Note: every value here is a machine-learned estimate of the named method's result; none was calculated or measured. Some random noise has been added.

In surrogate r2SCAN meta-GGA, the interfacial work of separation (both surfaces relaxed, impurity retained by the one that binds it more strongly) associated with the TiN(001)/TaN(110) (rock salt structure) junction incorporating an amount of C equivalent to 0.62 ML (remark: not checked against measurements) is 1.33 J m-2.
What does surrogate r2SCAN meta-GGA give for the work of adhesion (energy per area to part the interface into relaxed surfaces, leaving the impurity where the energy is lower) of Ag(111) bonded to ZrO₂(1̄11) (baddeleyite structure) with 9.8e14 Cl atoms per square centimetre in between (remark: not checked against measurements)? 0.2 J m-2.
In surrogate r2SCAN meta-GGA, the interfacial work of separation (both surfaces relaxed, impurity retained by the one that binds it more strongly) associated with SiO₂(0001) (quartz structure) coated with Co(0001), with N at a dose of 1.3e15 cm^-2 at the boundary (remark: not checked against measurements) is 0.1 J m-2.
Result for the Ti(0001)/SnO₂(110) (rutile type) stack with 12.8 atoms/nm² of Cl between the layers (remark: this method failed a lab check: a work of adhesion's change between two substrates), surrogate r2SCAN+rVV10 level, work of adhesion (energy per area to part the interface into relaxed surfaces, leaving the impurity where the energy is lower): about 1.0 J m-2.
Surrogate r2SCAN+rVV10 | Cu(111) deposited over 10.2 Mn atoms per square nanometre on IrO₂(101) (rutile type) (remark: this method has passed no lab check, and failed one on pairs that react) | relaxed work of separation (impurity left on the energetically preferred surface) | about 3.29 J m-2
The short answer is that the surrogate r2SCAN+rVV10 work of separation (relaxed, with the impurity staying on whichever surface gives the lower energy) for Ag(111) on TeO₂(101) (paratellurite type) with 5.8 atoms/nm² of S trapped beneath the film (remark: this method failed a lab check: a work of adhesion's change between two substrates) is about 0.39 J m-2.
The surrogate r2SCAN+rVV10 impurity-modified work of separation for the Ta(110)/TiN(110) (rock salt type) interface after the addition of B impurities at 3.4e14 cm⁻² (remark: this method has passed no lab check, and failed one on pairs that react) is 4.2 J m-2.
Checked the surrogate r2SCAN meta-GGA work of separation for the CuZn(110)/CoSi₂(111) (fluorite type) interface after the addition of 12.3 C atoms per square nanometre (remark: not checked against measurements) and got 0.9 J m-2.
